Surrogate-model predictions

Within ML-estimated HSE06, the aluminum-vacancy pair (Al_Mo–V_Mo) in 2H-MoS₂ is found to have a binding energy (positive if they attract) (between neutral defects) of 1.17 eV.
A substitutional aluminum atom complexed with a vanadium interstitial in Si-I was studied in ML-estimated HSE06 (remark: shallow levels aren't counted), where its transition level below conduction band (+1/0) equals 0.26 eV.
Within ML-predicted HSE06, the indium-titanium pair (In_Hf–Ti_Hf) in ferroelectric orthorhombic HfO₂ (remark: shallow levels aren't counted) is found to have a transition level above valence band (+1/0) of 0.6 eV.
Within ML-predicted HSE06, the magnesium-iron pair (Mg_Ga–Feᵢ) in monoclinic Ga₂O₃ is found to have a binding energy (positive if they attract) (between neutral defects) of 3.61 eV.
Within estimated HSE06, the rhenium-vacancy pair (Re_Al–V_Al) in wurtzite AlN (P6₃mc) is found to have a binding energy (positive if they attract) (Re_Al(+1) + v_Al(-1) → Re_Al–v_Al(0)) of 2.63 eV.
The beryllium-nitrogen pair (Be_Si–N_O) in α-quartz SiO₂ was studied in ML-estimated HSE06, where its binding energy (positive if they attract) (Be_Si(-1) + N_O(0) → Be_Si–N_O(-1)) equals 1.72 eV.
Within ML-estimated HSE06, the arsenic-chromium pair (As_N–Crᵢ) in wurtzite GaN (P6₃mc) is found to have a binding energy (positive if they attract) (Fermi level at the conduction band's bottom) of 0.4 eV.
The oxygen-sulfur pair (O_C–S_Si) in 4H-SiC was studied in ML-estimated HSE06, where its binding energy (positive if they attract) (O_C(0) + S_Si(+1) → O_C–S_Si(+1)) equals 2.44 eV.
The titanium-zirconium pair (Ti_Si–Zr_Si) in hafnon (HfSiO₄) was studied in ML-estimated HSE06 (remark: shallow levels aren't counted), where its transition level below conduction band (-1/-2) equals 0.81 eV.
Pᵢ diffusion in corundum Al₂O₃ (+3 charge state) was studied in ML-predicted HSE06, where its migration barrier equals 2.88 eV.
The titanium-nickel pair (Ti_Mg–Niᵢ) in MgO (Fm3̄m) was studied in ML-HSE06 (remark: shallow levels aren't counted), where its transition level above valence band (+4/+3) equals 1.28 eV.
The chlorine-potassium pair (Cl_O–Kᵢ) in cuprite Cu₂O was studied in estimated HSE06, where its binding energy (positive if they attract) (Cl_O(+1) + K_i(+1) → Cl_O–K_i(+2)) equals -0.39 eV.